A machine-learned model estimated all of the following values to approximate the stated functional; they are not calculations or measurements. Some random noise has been added.

Q: What is the estimated HSE06 hybrid DFT incremental interstitial binding energy for an extra boron atom between lattice sites held at the Sn3V complex in diamond cubic Si (Fd-3m) (remark: all defects neutral)? A: 5.28 eV.
The estimated HSE06 hybrid DFT data give the binding energy E_b (positive means attraction) for neutral defects for the Pd-Ga pair (Pd_{Si}–Ga_{Si}) in Si-I as 0.6 eV.
For the Au(111)/MoN-terminated MoN(112̄0) boundary decorated with 3.6 atoms of titanium per square nanometre (remark: this method has passed no lab check, and failed one on pairs that react), estimated r2SCAN+rVV10 gives the film-substrate work of separation (including relaxation, with the impurity remaining on the surface where it is more stable) as 3.1 J m⁻².
Here the binding energy (positive if they attract) (between neutral defects) for F on C's site next to Re on Si's site in 3C-SiC (F-43m) is given by estimated HSE06 hybrid DFT as 2.2 eV.
For the Ba<sub>Ge</sub>-Cl<sub>i</sub> complex in tetragonal GeO<sub>2</sub>, we find the estimated HSE06 hybrid DFT binding energy (positive if they attract) (between neutral defects) to be 2.9 eV.
The binding energy (positive if they attract) (between neutral defects) obtained with estimated HSE06 hybrid DFT for interstitial Li next to interstitial Li in zinc-blende SiGe (F-43m, an ordered alloy) is 0.4 eV.
